the BaMgSb(102) surface in Pmm2 was studied in an ML model of the study of adsorption in HSE06+D4 (starting from r2SCAN+rVV10's structures), where its adsorption energy of H by HSE06+D4 equals -0.78 eV.

Within ML-r²SCAN, amorphous Si91La7Sc2 oxide (remark: a learned potential made the glass) is found to have a formation energy of -2.98 eV/atom.

a MoN/InP (001) Schottky junction was studied in ML-r²SCAN, where its interface energy equals -2.30 J/m².

Within ML-RPBE, the (100) surface of Mg4Ni4AlRh3In4 in P-43m is found to have an adsorption energy of O by RPBE of -0.71 eV.